Machine-learning estimates, not calculations

Compound & Method & Remark & Work of separation [J/m²] \\
\hline
LiZnP(110) (F-43m) on CdTe(110) (F-43m) & ML-r2SCAN+rVV10 & - & 0.35 \\
P63/mmc Sr(10-11) on Fm-3m Ag(111) & ML-r2SCAN+rVV10 & - & 1.57 \\
P63/mmc Ti(0001) on P4/mmm NbRu(110) & ML-r2SCAN+rVV10 & - & 4.9 \\
P-6m2 TaN(11-20) on P4/nmm ThOTe(001) & ML-r2SCAN+rVV10 & this method failed a lab check: work of separation & 1.11 \\
PrMg2(111) (Fd-3m) on MgAg(100) (Pm-3m) & ML-r2SCAN+rVV10 & - & 1.99 \\
CoPt(001) (P4/mmm) on YPt2(111) (Fd-3m) & ML-r2SCAN+rVV10 & - & 3.95 \\
LaAsTe(001) (Pnma) on Se(10-10) (P3121) & ML-r2SCAN+rVV10 & - & 0.6 \\
Ba2ZnAs2(010) (Ibam) on LiI(100) (Fm-3m) & ML-r2SCAN+rVV10 & - & 0.38 \\